Machine-learning estimates, not calculations

Formula & Functional & Remark & Work of separation [J/m²] \\
\hline
PtSn(10-10) deposited on Ti3SiC2(0001) & ML-estimated r²SCAN+rVV10 & - & 3.49 \\
P63/mmc Ti(0001) on Pnma TlF3(101) & ML-estimated r²SCAN+rVV10 & this method failed a lab check: work of separation & 9.54 \\
I4/mcm W2B(001) on R-3m Ba2NF(10-14) & ML-estimated r²SCAN+rVV10 & this method failed a lab check: work of separation & 2.09 \\
NbP(001) deposited on LaZn(110) & ML-estimated r²SCAN+rVV10 & - & 3.13 \\
Cmcm ZrSi2(010) on I-43m Li3NbO4(100) & ML-estimated r²SCAN+rVV10 & this method failed a lab check: work of separation & 1.41 \\
Zr(10-10) deposited on Ba4Sb2O(001) & ML-estimated r²SCAN+rVV10 & this method failed a lab check: work of separation & 1.63 \\
Pm-3m Cu3Au(111) on P-3m1 Sm2O2S(0001) & ML-estimated r²SCAN+rVV10 & this method failed a lab check: work of separation & 0.91 \\
AlSb(100) deposited on Cu2CdSnTe4(001) & ML-estimated r²SCAN+rVV10 & - & 1.6 \\
V5Si3(100) deposited on AgI(100) & ML-estimated r²SCAN+rVV10 & this method failed a lab check: work of separation & 2.09 \\
Na(110) deposited on InS(101) & ML-estimated r²SCAN+rVV10 & this method failed a lab check: work of separation & 0.96 \\
P-3m1 SnSe2(0001) on Fm-3m SnTe(100) & ML-estimated r²SCAN+rVV10 & - & 0.35 \\
Immm Ti3B4(001) on P4/mbm Nb3B2(110) & ML-estimated r²SCAN+rVV10 & - & 4.23 \\